Formula & Space group & Theory & Result \\
\hline
hexagonal CdS(101̄0)/Ba₂NF(101̄4) junction & - & ML-r2SCAN+rVV10 with HSE06 band edges & valence band offset of CdS with respect to Ba₂NF -1.34 eV \\
NaVO₂Cl₂(1 0 0) & P2₁, No. 4 & ML-r2SCAN+rVV10 & valence band maximum below the vacuum level 7.90 eV \\